Estimates for ideal, clean interfaces

At the estimated r²SCAN+rVV10 level, R-3m NaInS2(10-14) on P-4m2 InGaP2(001) [zincblende (100)] shows a work of separation of 0.84 J/m².
According to estimated r²SCAN+rVV10, P6/mmm ScB2(0001) on Fd-3m ScNi2(111) has a work of separation of 5.35 J/m².
According to estimated r²SCAN+rVV10, a P2$_{1}$/c As$_{2}$S$_{3}$(010)/Fm$\bar{3}$m RbBr(110) stack has a work of separation of 0.23 J/m².
According to estimated r²SCAN+rVV10, a Fm$\bar{3}$m Ca(100)/P6/mmm LaGa$_{2}$(10$\bar{1}$1) stack has a work of separation of 1.55 J/m².
At the estimated r²SCAN+rVV10 level, a Pm$\bar{3}$m ZrRh$_{3}$(110)/Cmm2 V$_{2}$MoO$_{8}$(010) stack (remark: this method failed a lab check: work of separation) shows a work of separation of 3.06 J/m².
At the estimated r²SCAN+rVV10 level, a P6$_{3}$/mmc Ti$_{2}$AlN(10$\bar{1}$0)/P6$_{3}$/mmc Tm(0001) stack shows a work of separation of 2.41 J/m².
According to estimated r²SCAN+rVV10, an I4/mmm Mn$_{2}$Au(001)/Fm$\bar{3}$m HoTe(100) stack has a work of separation of 1.76 J/m².
According to estimated r²SCAN+rVV10, Pm-3m HfRu(110) on Fd-3m LuRh2(111) has a work of separation of 4.46 J/m².
According to estimated r²SCAN+rVV10, a Fd$\bar{3}$m SrPd$_{2}$(100)/R$\bar{3}$m Ca$_{2}$PI(10$\bar{1}$4) stack (remark: this method failed a lab check: work of separation) has a work of separation of 1.15 J/m².
At the estimated r²SCAN+rVV10 level, a P4/mmm MnIr(112)/Fm$\bar{3}$m Co$_{2}$FeAl(111) stack shows a work of separation of 4.35 J/m².
At the estimated r²SCAN+rVV10 level, Zr(0001)/rutile-type MgF$_{2}$(100) (remark: this method failed a lab check: a work of adhesion's change between two substrates) shows a work of separation of 0.86 J/m².
At the estimated r²SCAN+rVV10 level, an Im$\bar{3}$m Li(100)/Pm$\bar{3}$m Ca$_{3}$PN(100) stack (remark: this method failed a lab check: work of separation) shows a work of separation of 1 J/m².
According to estimated r²SCAN+rVV10, Fd-3m ZnRh2O4(100) on P3121 Te(10-10) has a work of separation of 1.45 J/m².
At the estimated r²SCAN+rVV10 level, Pm-3m Fe4N(100) on Fd-3m HfW2(100) shows a work of separation of 5.28 J/m².
According to estimated r²SCAN+rVV10, Cr(110)/α-MoB-type MoB(112) (remark: this method has passed no lab check, and failed one on pairs that react) has a work of separation of 4.36 J/m².
According to estimated r²SCAN+rVV10, a R$\bar{3}$m RbSmO$_{2}$(0001)/P$\bar{3}$1m CdAs$_{2}$O$_{6}$(10$\bar{1}$1) stack has a work of separation of 0.72 J/m².
According to estimated r²SCAN+rVV10, a Pm$\bar{3}$m NbIr$_{3}$(100)/P6$_{3}$/mmc Nb$_{2}$AlC(0001) stack has a work of separation of 6.65 J/m².
According to estimated r²SCAN+rVV10, a Pm$\bar{3}$n Nb$_{3}$Ge(100)/P6$_{3}$/mmc Mg(10$\bar{1}$0) stack has a work of separation of 2.47 J/m².
At the estimated r²SCAN+rVV10 level, Mg(0001) on TiAl-ended Ti3AlN(111) (antiperovskite structure) (remark: this method has passed no lab check, and failed one on pairs that react) shows a work of separation of 2.19 J/m².
At the estimated r²SCAN+rVV10 level, an I4/mcm Nb$_{5}$Si$_{3}$(101)/P2/c GdTaO$_{4}$(001) stack (remark: this method failed a lab check: work of separation) shows a work of separation of 1.83 J/m².
At the estimated r²SCAN+rVV10 level, a Pm$\bar{3}$n W(100)/P$\bar{3}$m1 Nd$_{2}$O$_{3}$(01$\bar{1}$1) stack (remark: this method failed a lab check: work of separation) shows a work of separation of 2.11 J/m².
At the estimated r²SCAN+rVV10 level, a Pnma NiGe(101)/I4$_{1}$/a SrZnF$_{4}$(112) stack (remark: this method failed a lab check: work of separation) shows a work of separation of 0.78 J/m².
At the estimated r²SCAN+rVV10 level, a Pm$\bar{3}$m YAg(110)/Pnma SrCaSn(100) stack (remark: this method failed a lab check: work of separation) shows a work of separation of 1.11 J/m².
At the estimated r²SCAN+rVV10 level, an I4/mmm WSi$_{2}$(101)/P$\bar{4}$m2 InGaAs$_{2}$(100) [zincblende (110)] stack (remark: this method failed a lab check: work of separation) shows a work of separation of 1.47 J/m².
According to estimated r²SCAN+rVV10, I4/mmm In(101) on P63/mmc InGaO3(10-10) (remark: this method failed a lab check: work of separation) has a work of separation of 1.01 J/m².
At the estimated r²SCAN+rVV10 level, a P6/mmm TiB$_{2}$(10$\bar{1}$1)/P6$_{3}$/mmc WS$_{2}$(0001) stack (remark: this method failed a lab check: work of separation) shows a work of separation of 0.63 J/m².
According to estimated r²SCAN+rVV10, Pm-3m ScF3(110) on P-3m1 Cs2PtC2(10-10) has a work of separation of 0.42 J/m².
According to estimated r²SCAN+rVV10, P21/c ZrO2(110) on Fm-3m Rb2S(111) has a work of separation of 0.63 J/m².
At the estimated r²SCAN+rVV10 level, a Fm$\bar{3}$m TaC(100)/C2/m Ga$_{4}$GeO$_{8}$(001) stack (remark: this method failed a lab check: work of separation) shows a work of separation of 1.51 J/m².
At the estimated r²SCAN+rVV10 level, an I4/mmm HfH$_{2}$(112)/Pnna BiTaO$_{4}$(110) stack (remark: this method failed a lab check: work of separation) shows a work of separation of 2.47 J/m².
According to estimated r²SCAN+rVV10, Pt(111) on PtSi(011) (MnP structure) (remark: this method has passed no lab check, and failed one on pairs that react) has a work of separation of 3.56 J/m².
According to estimated r²SCAN+rVV10, a Pm$\bar{3}$m SrTl(111)/Im$\bar{3}$m Na(100) stack has a work of separation of 0.87 J/m².